These calculated values have been blurred a little, so none is exact.

Evaluating the binding energy (positive if they attract) (between neutral defects) for a N substitutional on O neighboring a N substitutional on O in quartz (SiO2) (P3_221, no. 154) (remark: the host may rearrange around N_O–N_O(0); N_O–N_O(0) may not be converged) with approximate HSE06 gives about 1.36 eV.
Our approximate HSE06 estimate of the binding energy (positive if they attract) (between neutral defects) for a C substitutional on O neighboring a F substitutional on O in α-Al2O3 (R-3c, no. 167) is about 5.34 eV.
We consider a F substitutional on O neighboring a Sc substitutional on Hf in HfZrO4 (Pc, no. 7, alloy in an ordered configuration), for which the approximate HSE06 binding energy (positive if they attract) (between neutral defects) is about 5.33 eV.
For a Si substitutional on In neighboring a Zn substitutional on Ga in CuAu-I ordered InGaAs2 (P-4m2, no. 115, alloy in an ordered configuration), the binding energy (positive if they attract) (between neutral defects) expected from approximate HSE06 is 0.79 eV.
As for a Fe substitutional on Ga neighboring a N substitutional on O in monoclinic Ga2O3, the binding energy (positive if they attract) (between neutral defects) with approximate HSE06 comes out at -0.3 eV.
Note on In on Hf's site next to Si on Hf's site in monoclinic HfO2 (P21/c): binding energy (positive if they attract) (between neutral defects) with approximate HSE06 is about 0.92 eV.
For reference, the approximate HSE06 binding energy (positive if they attract) (between neutral defects) for a Be substitutional on Ga neighboring a Sb vacancy in zinc-blende GaSb (remark: v_Sb can rearrange into a lower defect) is 0.99 eV.
According to approximate HSE06, the binding energy (positive if they attract) (between neutral defects) for a Cu substitutional on Zn neighboring a Li interstitial defect in wurtzite ZnO (P6_3mc, no. 186) equals about 1.05 eV.
The binding energy (positive if they attract) (between neutral defects) obtained with approximate HSE06 for Al on Hf's site next to F on O's site in HfZrO4 (Pc, an ordered alloy) is about 4.7 eV.
For N on P's site next to Zn on Ga's site in zinc-blende GaP (F-43m), the approximate HSE06 binding energy (positive if they attract) (between neutral defects) is 0.30 eV.
With approximate HSE06, the binding energy (positive if they attract) (between neutral defects) for a B vacancy neighboring a N vacancy in BN (F-43m, no. 216) (remark: v_N can rearrange into a lower defect) is about 5.3 eV.
The approximate HSE06 number for the binding energy (positive if they attract) (between neutral defects) of a Ga substitutional neighboring a N substitutional in diamond-cubic Ge (Fd-3m, no. 227) is about 1.09 eV.
